# Approximate values from a learned model for real and hypothetical materials (not simulated directly)

ML-r2SCAN run on amorphous Sn-Ta-O (cation ratio Sn:Ta = 74:26) (remark: a learned potential made the glass) finished: static dielectric constant = 15.5
ML-r2SCAN+rVV10 run on K3Cu3As2 in R-3m finished: K0 = 28.6 GPa
ML-r2SCAN run on Mo2O8Ta in No. 8, (010) face, from the bulk band edges finished: ionization potential (IP) = 6.89 eV
ML-r2SCAN+rVV10 run on amorphous germanium-boron-carbon (10 at.% Ge, 4 at.% B and 86 at.% C, 2.921 g/cm3) (remark: a learned potential made the glass) finished: formation energy per atom = 0.57 eV/atom
ML-HSE06 run on B3La3NdO12Y in No. 29 (remark: 4f levels left out) finished: estimated band-gap energy = 6.12 eV
ML-HSE06 run on Na4Sr4Bi3RhSe12 in C2/m, Se vacancy (remark: further charges may be stable) finished: transition level ε(-1/0) measured from the VBM = 1.56 eV
ML-RPBE run on LaNi4Sb2 in No. 136, (211) face finished: RPBE ΔE_ads(*H) = -0.52 eV
ML-r2SCAN run on AlPdScSi in No. 216 finished: formation energy = -0.65 eV/atom
ML-r2SCAN+rVV10 run on amorphous As43S34Te23 (remark: a learned potential made the glass) finished: formation energy per atom = 0.02 eV/atom
ML-r2SCAN run on PtSe3Th4 in No. 139 finished: estimated band-gap energy = 0.00 eV
ML-r2SCAN with HSE06's shift run on amorphous Ti-Na-O (cation ratio Ti:Na = 62:38) (remark: a learned potential made the glass; this method failed a lab check) finished: estimated optical band gap (Tauc) = 4.28 eV
ML-r2SCAN run on Mg4Ti5SiO16 in Cm (remark: without LO-TO splitting) finished: highest optical phonon frequency at Γ = 884 cm^-1
ML-r2SCAN+D3 run on amorphous antimony-selenium (52 at.% Sb and 48 at.% Se) (remark: a learned potential made the glass) finished: estimated band gap excluding tail states = 1.19 eV
ML-HSE06 run on Ge3LaO13PbY3 in No. 173 finished: estimated band-gap energy = 5.19 eV
ML-HSE06 run on As3SbTh3 in No. 12 finished: estimated band-gap energy = 0.00 eV
ML-r2SCAN with HSE06 band edges run on As2Ba3O8 in No. 166, substitutional C impurity at the As site, in the growth that favours it most (remark: further charges may be stable) finished: formation energy for EF in the middle of the band gap = 0.89 eV